Surrogate-model predictions

Ti(0001) on OsB2(210) (ruthenium diboride structure)
functional: estimated r²SCAN+rVV10
remark: this method has passed no lab check, and failed one on pairs that react
ideal work of separation: 5.1 J m⁻²

F-43m AlSb(110) on Cmc21 Rb2S3(100)
functional: estimated r²SCAN+rVV10
ideal work of separation: 0.78 J m⁻²

GaP (111)B with a K (111) overlayer
functional: estimated r²SCAN+rVV10
remark: this method failed a lab check: work of separation
ideal work of separation: 1.47 J m⁻²

Co (0001) deposited on TeO2 (101)
functional: estimated r²SCAN+rVV10
remark: this method failed a lab check: a work of adhesion's change between two substrates
ideal work of separation: 1.36 J m⁻²

Ca3SiO (100) with a Ti3B4 (001) overlayer
functional: estimated r²SCAN+rVV10
remark: this method failed a lab check: work of separation
ideal work of separation: 0.95 J m⁻²

BaMoO3 (100) with a LiPb (11-20) overlayer
functional: estimated r²SCAN+rVV10
ideal work of separation: 1.29 J m⁻²

AgMg (110) deposited on TiSi (210)
functional: estimated r²SCAN+rVV10
remark: this method has passed no lab check, and failed one on pairs that react
ideal work of separation: 1.98 J m⁻²

InSe (0001) [P63/mmc] with a ZrPtGe (001) overlayer
functional: estimated r²SCAN+rVV10
remark: this method failed a lab check: work of separation
ideal work of separation: 0.89 J m⁻²

fcc Co (100) with an Ag (100) overlayer
functional: estimated r²SCAN+rVV10
ideal work of separation: 2.91 J m⁻²

La2O2Te (103) with a TiSi2 (001) [Fddd] overlayer
functional: estimated r²SCAN+rVV10
remark: this method failed a lab check: work of separation
ideal work of separation: 1.3 J m⁻²

LiNbO3 (11-20) with a KAuO2 (011) overlayer
functional: estimated r²SCAN+rVV10
ideal work of separation: 0.87 J m⁻²

Ni (100) with a Pd7Se4 (110) overlayer
functional: estimated r²SCAN+rVV10
ideal work of separation: 3.09 J m⁻²

BaSiO3 (001) with a FePt (001) overlayer
functional: estimated r²SCAN+rVV10
remark: this method failed a lab check: work of separation
ideal work of separation: 0.82 J m⁻²

Pa-3 SrN2O6(111) on P63mc ZnO(0001)A
functional: estimated r²SCAN+rVV10
ideal work of separation: 1.01 J m⁻²

SiC (100) [F-43m] with a bcc W (100) overlayer
functional: estimated r²SCAN+rVV10
remark: this method failed a lab check: work of separation
ideal work of separation: 6.16 J m⁻²

BeSiN2 (100) with a BaSiO3 (001) overlayer
functional: estimated r²SCAN+rVV10
ideal work of separation: 2.51 J m⁻²

Cu2ZnSnSe4 (100) with a SrSnO3 (010) overlayer
functional: estimated r²SCAN+rVV10
ideal work of separation: 0.46 J m⁻²

P63/mmc Cd(0001) on P4bm Ba2TiSi2O8(100)
functional: estimated r²SCAN+rVV10
remark: this method failed a lab check: work of separation
ideal work of separation: 0.49 J m⁻²

La (001) deposited on C49-type TiSi2 (010)
functional: estimated r²SCAN+rVV10
remark: this method has passed no lab check, and failed one on pairs that react
ideal work of separation: 2.64 J m⁻²

Fddd TiSi2(111) on P4/mmm TiAl(101)
functional: estimated r²SCAN+rVV10
ideal work of separation: 2.95 J m⁻²

CoO (100) with an Ag3PO4 (100) overlayer
functional: estimated r²SCAN+rVV10
ideal work of separation: 1.18 J m⁻²

NiSi2 (111) with a LuPd (100) overlayer
functional: estimated r²SCAN+rVV10
ideal work of separation: 3.36 J m⁻²

LaAsTe (001) with an Ag2BaS2 (0001) overlayer
functional: estimated r²SCAN+rVV10
ideal work of separation: 1.17 J m⁻²

LiCl (100) with an AlB2-type YSi2 (11-20) overlayer
functional: estimated r²SCAN+rVV10
remark: this method failed a lab check: work of separation
ideal work of separation: 0.39 J m⁻²

P63mc InN(11-20) on R-3m SrCN2(01-12)
functional: estimated r²SCAN+rVV10
ideal work of separation: 0.82 J m⁻²

CaS (100) with a LiPd (0001) overlayer
functional: estimated r²SCAN+rVV10
remark: this method failed a lab check: work of separation
ideal work of separation: 0.92 J m⁻²

Pd (111) deposited on brookite-type TiO2 (001)
functional: estimated r²SCAN+rVV10
remark: this method failed a lab check: a work of adhesion's change between two substrates
ideal work of separation: 1.16 J m⁻²

LiI (100) with a Ti5Si4 (001) overlayer
functional: estimated r²SCAN+rVV10
remark: this method failed a lab check: work of separation
ideal work of separation: 0.7 J m⁻²

MgPd (110) with a ZrGe2 (001) overlayer
functional: estimated r²SCAN+rVV10
ideal work of separation: 2.13 J m⁻²

Ca2Ta2O7 (100) with a CoPt (001) overlayer
functional: estimated r²SCAN+rVV10
remark: this method failed a lab check: work of separation
ideal work of separation: 1.18 J m⁻²

P63/mmc Zr(10-11) on I-42d AgAlTe2(101)
functional: estimated r²SCAN+rVV10
remark: this method failed a lab check: work of separation
ideal work of separation: 2.09 J m⁻²

P-3m1 Co2AlSi2(0001) on Fm-3m ScSe(100)
functional: estimated r²SCAN+rVV10
ideal work of separation: 1.96 J m⁻²